Rough figures, taken from calculations and perturbed at random

At the approximate HSE06 level, a Si dopant on an Al site paired with an O vacancy defect in α-Al2O3 (remark: Si_Al–v_O can rearrange into a lower defect; some electrons of Si_Al(-2) may be the host's own) shows a binding energy (positive if they attract) (Si_Al(-2) + v_O(0) → Si_Al–v_O(-2)) of 2.59 eV.
At the approximate HSE06 level, a N dopant on an O site paired with H in an interstitial position in m-HfO2 shows a binding energy (positive if they attract) (between neutral defects) of 4.9 eV.
According to approximate HSE06, an Al dopant on a Zr site paired with a N dopant on an O site in monoclinic ZrO2 [P2_1/c] (remark: Al_Zr–N_O(+6) has rearranged away from the named sites; Al_Zr–N_O(+6) may not be converged; Al_Zr–N_O(+4) has rearranged away from the named sites) has a transition level above valence band (+6/+4) of 1.11 eV.